According to ML-r2SCAN+rVV10, a V (110) coating on zabuyelite-type Li2CO3 (001) (remark: this method failed a lab check) has an interfacial work of separation of 0.73 J/m2.
According to ML-r2SCAN with HSE06 band edges, interstitial Ta in α-BiTaO4 (defect formation energy minimized over growth conditions) (remark: further charges may be stable) has an energy of defect formation with the Fermi level at the gap centre of 1.14 eV.
At the ML-HSE level, Sr2PdF6 [P-1, no. 2] shows a predicted band gap Eg of 3.93 eV.
According to ML-r²SCAN, a TiSi2 contact on AlN (10-10) has a γ_int of 2.16 J/m2.
At the ML-HSE level, Sn3AsP [C2/m, no. 12] shows a predicted band gap Eg of 0.00 eV.
At the ML-r²SCAN level, a neutral missing Mo atom in Ta5Mo4Mn [P4/mmm, no. 123] (molybdenum chemical potential at its upper limit) shows an E_form of 3.21 eV.
According to ML-r2SCAN+rVV10, ThCoSb (111) [F-43m, no. 216] (from the bulk band edges) has an ionization potential of 4.28 eV.
At the ML-r2SCAN+U+rVV10 level, Na5V3Cl12 [P-1, no. 2] shows a compression modulus of 24.9 GPa.
At the ML-r²SCAN level, PbYCuTe3 [Pnma, no. 62] (evaluated at temperature T = 300 K) shows a lattice thermal conductivity κ_pure of isotopically pure material of 0.53 W/(m K).
At the ML-r²SCAN level, K2SrCeF8 [I-4m2, no. 119] shows a mh* of 9.3 m_e.
At the ML-r2SCAN+D3 level, a-As20Se72S8 (remark: a learned potential made the glass) shows an energy of formation of 0.04 eV/atom.
At the ML-r2SCAN+rVV10 with HSE06 band edges level, Lu (0001) (P63/mmc) on SrS (100) (Fm-3m) (remark: this method failed a lab check) shows an n-type SBH of 0.15 eV.
According to ML-r²SCAN, the amorphous SiO2/HfO2 interface modified by an oxide layer of 50 at.% Pb and 50 at.% Zr on a cation basis (remark: a learned potential made the glass; this method failed a lab check; the HfO2 is largely crystalline) has a ΔVt of -0.528 V.
According to ML-r²SCAN, Ca3Zr5O12 (110) [Ia-3d, no. 230] has a γ_surf of 0.96 J/m2.
According to ML-r2SCAN with HSE06 band edges, a CaAu5 contact on ZnS (001) (remark: this method failed a lab check) has an n-type SBH of 1.12 eV.
At the ML-HSE level, a Fe dopant on a Mg site in MgZnSi2As4 [I-4, no. 82] (remark: further charges may be stable) shows an acceptor level (0/1−) above Ev of 1.51 eV.
At the ML-r2SCAN+rVV10 with HSE06 band edges level, W (100)/monolayer MoSe2 (remark: this method failed a lab check) shows an n-type SBH of 0.77 eV.
At the ML-r2SCAN+rVV10 with HSE06 band edges level, a Pb (001) coating on bismite-type Bi2O3 (−101) shows an n-type SBH of 1.38 eV.
At the ML-r2SCAN+rVV10 level, Ra12Ga4AtAu2I2 [C2, no. 5] shows a compression modulus of 18.0 GPa.
At the ML-HSE level, a Zr dopant on a Hf site in ferroelectric orthorhombic HfO2 (remark: further charges may be stable) shows an acceptor level (0/1−) above Ev of 5.65 eV.
At the ML-r²SCAN level, TaCrCo2Mo2Pt6 [P-4m2, no. 115] shows a predicted band gap Eg of 0.00 eV.
At the ML-r2SCAN+rVV10 level, K4MgCl6 [R-3c, no. 167] (evaluated at temperature T = 300 K) shows a lattice thermal conductivity κ_pure of isotopically pure material of 0.79 W/(m K).
According to ML-HSE, a-Sb13Se72Te15 (remark: a learned potential made the glass) has a predicted band gap excluding tail states of 1.49 eV.
According to ML-r²SCAN, Ti2Si3S [Cmcm, no. 63] has a predicted band gap Eg of 0.00 eV.
According to ML-r2SCAN+rVV10, SrZn2P2 (0001) (P-3m1) on top of Ca4Al6O13 (100) (I-43m) (remark: this method failed a lab check) has an interfacial work of separation of 0.79 J/m2.
At the ML-HSE level, a Si dopant on an Al site in Ag2GaAlS4 [I-4, no. 82] (remark: further charges may be stable) shows a donor level (1+/0) above Ev of 2.65 eV.
At the ML-r2SCAN+rVV10 with HSE06 band edges level, Cu (111) (Fm-3m) on Ba4As2O (001) (I4/mmm) (remark: this method failed a lab check) shows an n-type SBH of 0.14 eV.
According to ML-r2SCAN+rVV10 with HSE06 band edges, a F dopant on a Se site in GeSeS [P21/c, no. 14] (remark: further charges may be stable) has a donor level (1+/0) above Ev of 1.24 eV.
According to ML-r²SCAN, In solute in Ag at 650 K has a segregation free energy at grain boundaries (ΔF_seg) of -0.12 eV.
According to ML-r²SCAN, the largely disordered LaTa/a-HfO2 interface (remark: a learned potential made the glass) has an unrelaxed interfacial separation energy per unit area of 3.50 J/m2.
According to ML-r2SCAN+rVV10, PtTe/monolayer WSe2 has an unrelaxed separation energy per unit area of 0.33 J/m2.
At the ML-r2SCAN on a learned potential's paths level, Si migration by the vacancy mechanism in Ga2GeSi3 [C2221] (path: the easiest) shows a migration energy of 0.70 eV.